Surrogate-model predictions

{"compound": "Tl (0001) in contact with MoO₃ (100)", "method": "ML-r²SCAN+rVV10", "remark": "this method failed a lab check: a work of adhesion's change between two substrates", "separation work [J m⁻²]": 0.8}
{"compound": "Pm-3m Sr3SnO(100) on Pm-3m VTc(111)", "method": "ML-r²SCAN+rVV10", "ideal work of separation (W_sep) [J m⁻²]": 2.4}